Predictions of a model fitted to DFT for materials that may not exist (not simulated directly).

| compound | symmetry | case | functional | median lifetime of the phonons responsible for heat conduction [ps] |
|---|---|---|---|---|
| CaHfGeO5 | P21/c | evaluated at temperature T = 300 K | ML-r²SCAN | 4.9 |
| CrCd2B2SbMoO12 | C2/c | evaluated at temperature T = 300 K | ML-r2SCAN+U | 11.8 |
| LiLaLuBiO6 | P21 | evaluated at temperature T = 300 K | ML-r²SCAN | 13.9 |
| Ge2Si | P-1 | evaluated at temperature T = 300 K | ML-r²SCAN | 129 |
| Na2(OH)3Cl | P21/m | evaluated at temperature T = 300 K | ML-r2SCAN+rVV10 | 2.73 |
| LuAgTeSe | P21 | evaluated at temperature T = 300 K | ML-r2SCAN+rVV10 | 14.6 |
| KRbPrTaO5 | P4/nmm | evaluated at temperature T = 300 K | ML-r²SCAN | 6.7 |
| EuAt2 | Pnma | evaluated at temperature T = 300 K | ML-r²SCAN | 9.8 |
| RbCd4P3 | R-3 | evaluated at temperature T = 300 K | ML-r2SCAN+rVV10 | 9.3 |
| Y3PO6 | Cmc21 | at 300 K | ML-r2SCAN+U | 7.0 |
| AcAsO4 | I41/amd | evaluated at temperature T = 300 K | ML-r²SCAN | 17.2 |
| K2Ag2US4 | Pm | evaluated at temperature T = 300 K | ML-r²SCAN | 7.7 |
| Tl2ZnSnO6 | Ibca | at 300 K | ML-r²SCAN | 14.5 |
| K2CuVSe4 | Fddd | evaluated at temperature T = 300 K | ML-r2SCAN+rVV10 | 5.0 |
| SrMgS2 | R-3m | evaluated at temperature T = 300 K | ML-r²SCAN | 4.09 |
| AgInGeTe4 | I-4 | at 300 K | ML-r2SCAN+rVV10 | 33.2 |